Within ML-r2SCAN meta-GGA, tetragonal Ta2IrCr (P4/mmm) is found to have a plasma frequency of 5.12 eV. tetragonal BaZrN2 (P4/nmm) was studied in ML-r2SCAN meta-GGA, where its electronic permittivity by r2SCAN equals 6.81. trigonal ThPo2 (P-3m1) was studied in ML-r²SCAN+D4, where its shear modulus equals 10.0 GPa. glassy 40.4ZrO2–36.1HfO2–9.3Y2O3–14.2TiO2 (mol%) was studied in ML-r²SCAN+rVV10 (remark: a learned potential made the glass), where its Young's modulus equals 136 GPa. Within ML-r2SCAN meta-GGA, a hexagonal Zn2BaFe3(0001) slab (P63/mmc) is found to have an adsorption energy of H by r2SCAN of -0.56 eV. Within ML-r2SCAN meta-GGA, tetragonal BaHf6Al10Ir3Pt2 (I-4) is found to have an estimated band gap of 0.00 eV. Within ML-r²SCAN+rVV10, a rhombohedral Bi6GeTe10(0001) slab (R-3m) is found to have an ionization potential of 5.42 eV. Within ML-r2SCAN meta-GGA, a tetragonal RhGa2(110) slab (I4/mcm) is found to have a work function of 4.39 eV.